Ni4ZnPd5 [P4/mmm] by ML-DFT (r2SCAN) -> ε″ (interband, 1.25 eV) 30.0
triclinic MnV2O6 [No. 2] by ML-r²SCAN+U -> F_vib(600 K) -32 meV atom⁻¹
tetragonal BaRhCuSb2 [No. 129] by ML-DFT (r2SCAN) -> minimum reflectance of the dip 29.6 %
AuGeTlO5 [Pca21] by ML-r²SCAN+rVV10 -> cohesion energy 4.07 eV per atom